Estimated by a model fitted to DFT

Compound, Symmetry, Case, Functional, Remark, Result
monoclinic ZrO2, -, nearest-neighbour configuration of interstitial Cl and an extra F atom between lattice sites, ML-estimated HSE06, shallow levels aren't counted, ε(0/-1) − E_V 2.78 eV
monoclinic HfO2, -, "Fe_Hf + V_Hf complex, q = 0", ML-estimated r2SCAN, -, migration enthalpy 3.21 eV
4H-SiC, P63mc, Mg at a Si site paired with a Sn atom occupying a C site, ML-predicted HSE06, shallow levels aren't counted, +1/0 level relative to the VBM 0.66 eV
bixbyite In2O3, Ia-3, substitutional Be on the In site and Sn on the In sublattice side by side, estimated HSE06, shallow levels aren't counted, transition level above valence band (+1/0) 0.86 eV
sapphire (Al2O3), -, nearest-neighbor pair of copper in place of one aluminum atom and silver substituting for aluminum, ML-estimated HSE06, shallow levels aren't counted, transition level for +2/+1 relative to the VBM 0.18 eV
α-quartz GeO2, P3121, nearest-neighbour pair of a single F atom replacing O and Ag at a site normally held by Ge, ML-predicted HSE06, shallow levels aren't counted, thermodynamic charge transition level (-1/-2) from the valence band 2.82 eV
wurtzite AlN, -, complex of S at a site normally held by N and an interstitial Be atom at nearest-neighbour separation, surrogate HSE06, -, binding energy of the complex formed via S_N(+1) + Be_i(+2) → S_N–Be_i(+3) -1.17 eV